Machine-learning estimates, not calculations

At the estimated HSE level, a Cr–Na defect pair (Cr_i–Na_i) in anatase (TiO2) (remark: shallow levels aren't counted) shows a transition level above valence band (+3/+2) of 2.65 eV.
According to surrogate HSE, a Te–N defect pair (Te_N–N_i) in wurtzite GaN in P63mc has a binding energy (positive if they attract) (Te_N(+1) + N_i(-1) → Te_N–N_i(0)) of 0.55 eV.
At the ML-predicted HSE level, an Al–Cl defect pair (Al_C–Cl_i) in C in Fd-3m shows a binding energy (positive if they attract) (Fermi level at the valence band's top) of 1.82 eV.
According to surrogate HSE, Co interstitial migration in SiC in P63mc (4H, neutral) has a migration barrier of 1.34 eV.